# Machine-learning estimates (not simulated directly)

With ML-HSE, we obtain for Co2O16Sc4Sr3TaU in Pnma, orthorhombic an ε_inf of 4.26. Calculations on a Pb3O4(100)/CaO(100) stack, coincidence cell 2 with ML-r2SCAN+rVV10 with HSE06 band edges yield a VBM of the film relative to the substrate of -0.12 eV. With an ML model of an optimally tuned hybrid with spin-orbit coupling, we obtain for GeS4Zn2 in I-4, tetragonal an estimated band gap Eg of 3.63 eV. Calculations on Mg29O28 in P4/mmm, tetragonal with ML-r²SCAN yield an isotopically pure average lattice thermal conductivity at room temperature (r2SCAN, BTE) of 25.5 W m⁻¹ K⁻¹. With ML-r²SCAN, we obtain for H8Si9C4O15F6 in P1 a static dielectric constant κ of 3.62. With ML-DD-RSH-CAM with spin-orbit coupling, we obtain for AgCuSe2Sn in P-4, tetragonal an estimated band gap Eg of 0.87 eV. Calculations on Br6LiNaPu in P-31c, trigonal with ML-r2SCAN+rVV10 yield an average electron effective mass of 23.9 mₑ. With ML-r2SCAN+rVV10 with HSE06 band edges, we obtain for a VN(100) contact to BaMg2Sb2(0001), coincidence cell 2 (remark: this method failed a lab check) an Ec − EF at the interface of 0.60 eV. Calculations on bilayer As2S3 with ML-r2SCAN+rVV10 (remark: this method failed a lab check) yield a reversible work of separation per unit interface area of 0.261 J/m². Calculations on CuRu2Ta in P4/mmm, tetragonal with ML-r²SCAN yield a heat of formation of -0.19 eV atom⁻¹. Calculations on BaCa2Fe6Ge6 in Cmcm with ML-r²SCAN yield an unscreened plasma frequency of 1.47 eV. With ML-r2SCAN+rVV10 with HSE06 band edges, we obtain for the ZrSiSe/monolayer HfSe2 contact (remark: this method failed a lab check) an Ec − EF at the interface of 0.31 eV. With ML-r2SCAN+rVV10 with HSE06 band edges, we obtain for a HfS2(0001)/CuGaS2(110) stack a VBM of the film relative to the substrate of -0.86 eV. Calculations on the a-HfO2–crystalline HfTa interface, interfacial oxygen 2 nm⁻² with ML-r²SCAN (remark: a learned potential made the glass; this method failed a lab check) yield an EWF of 3.64 eV. Calculations on AlAu9La3Mg15Zn5 in P63/mcm, hexagonal with ML-r²SCAN yield a heat of formation of -0.52 eV atom⁻¹. Calculations on a neutral As-site vacancy (V_As) in As2S5Si in R-3m, rhombohedral (As-rich chemical potentials) with ML-r2SCAN+rVV10 yield a formation energy of 0.98 eV. With ML-r²SCAN, we obtain for BiMgNa in Pbca, orthorhombic a clamped-ion permittivity ε∞ computed with the r2SCAN functional of 11.2. With ML-HSE06 + spin-orbit coupling, we obtain for GaSb/In0.25Ga0.75Sb on Zn0.625Cd0.375Se(001) (remark: this method failed a lab check) a VBM of the first layer relative to the second layer of -0.10 eV. Calculations on Cs2SbTl in Fm-3m, cubic with ML-r²SCAN yield an isotopically pure average lattice thermal conductivity at room temperature (r2SCAN, BTE) of 0.36 W m⁻¹ K⁻¹. With ML-r²SCAN, we obtain for a stack with a mixed oxide of tungsten (75%) and cerium (25%) between amorphous SiO2 and amorphous HfO2 (remark: a learned potential made the glass; this method failed a lab check; the HfO2 is largely crystalline) a Vt shift of -0.393 V. Calculations on RhSi(100) deposited on MnSe(100) with ML-r2SCAN+rVV10 (remark: this method failed a lab check) yield a work of separation (WoS) of 1.18 J/m². Calculations on O vacancy in BaMo2TeO9 in P21 with ML-DD-RSH-CAM (remark: further charges may be stable) yield a (0/-1) defect level above the top of the valence band of 4.46 eV. Calculations on Ta-terminated Ta2AlC(0001) with a Tl(0001) overlayer with ML-r2SCAN+rVV10 (remark: this method failed a lab check) yield an interfacial cleavage energy of 2.40 J/m². Calculations on Ta with Re in solid solution (550 K) with ML-r²SCAN yield a free energy of solute segregation to grain boundaries of -0.15 eV.